ML estimates for materials that may not exist

When InAl2TiO6 [P63/m] is calculated with ML-r2SCAN+U, the hole effective mass m_p* is 12.2 m_e.
When YGe3N5 [P2_1/c] is calculated with ML-HSE06 with spin-orbit coupling where it matters, averaged at 300 K, over all directions, the average effective mass of holes with the HSE06 hybrid functional is 2.36 m_e.
We ran ML-r2SCAN+U on WTa2K3O9 [C2/m] and found that its hole effective mass m_p* is 2.23 m_e.
We ran ML-r²SCAN on YSrO2F [P2_1/m] and found that its hole effective mass m_p* is 2.83 m_e.
When K2BePo2 [Ibam] is calculated with ML-r2SCAN+rVV10, the hole effective mass m_p* is 1.11 m_e.
We ran ML-r²SCAN on PbNaFrF6 [P312] and found that its hole effective mass m_p* is 18.0 m_e.
When LaSrCsBr6 [P-31c] is calculated with ML-r2SCAN+rVV10, the hole effective mass m_p* is 8.2 m_e.
We ran ML-r2SCAN+rVV10 on In2Cd2Se3S2 [P-3m1] and found that its hole effective mass m_p* is 1.28 m_e.
We ran ML-r2SCAN+U on VLiRb2F6 [Fm-3m] and found that its hole effective mass m_p* is 23.3 m_e.
When GdCeO2S [P3m1] is calculated with ML-r²SCAN, the hole effective mass m_p* is 28.4 m_e.
We ran ML-r2SCAN+U on Zn5Mn2TiO9 [R3c] and found that its hole effective mass m_p* is 6.0 m_e.
When MgCrVAs2O8F2 [P-1] is calculated with ML-r2SCAN+U, the hole effective mass m_p* is 12.5 m_e.
When MgAl2(AsO4)2(OLi)2·8H2O [P-1] is calculated with ML-r²SCAN, the hole effective mass m_p* is 15.4 m_e.
We ran ML-r²SCAN on BaLi8SnO6 [P1] and found that its hole effective mass m_p* is 2.36 m_e.
We ran ML-r²SCAN on LaCe3Se4S4 [C2/m] and found that its hole effective mass m_p* is 1.28 m_e.
When ZrAg2SiO5 [P4/nmm] is calculated with ML-r²SCAN, the hole effective mass m_p* is 2.15 m_e.
When W2RhAgO6 [C2/c] is calculated with ML-r²SCAN, the hole effective mass m_p* is 2.46 m_e.
When SnCa2Cl6 [P-31m] is calculated with ML-r2SCAN+rVV10, the hole effective mass m_p* is 1.09 m_e.
We ran ML-r2SCAN+U on nickel dichromate [Pa-3] and found that its hole effective mass m_p* is 7.6 m_e.
When C15H11BrN2O [P-1] is calculated with ML-r2SCAN+rVV10, the hole effective mass m_p* is 7.4 m_e.
When ScAgBaPoS2 [Cmcm] is calculated with ML-r²SCAN, the hole effective mass m_p* is 0.41 m_e.
When BaZn2Se3O14 [P21] is calculated with ML-r2SCAN+rVV10, averaged at 300 K, the ⟨m_h*⟩ is 17.9 m_e.
We ran ML-r²SCAN on ZnGa2SiN4 [Pmn21] and found that its hole effective mass m_p* is 1.28 m_e.
We ran ML-r2SCAN+rVV10 on B32H26O6 [P-1] and found that its hole effective mass m_p* is 11.6 m_e.